Surrogate-model predictions

Fd-3m MgAl2O4(110) on P-4m2 InGaP2(112) [zincblende (110)] was studied in estimated r2SCAN+rVV10, where its work of separation equals 1.19 J m-2.
P4/nmm TaMoN(001) on Fd-3m Fe3O4(100) was studied in estimated r2SCAN+rVV10, where its work of separation equals 2.42 J m-2.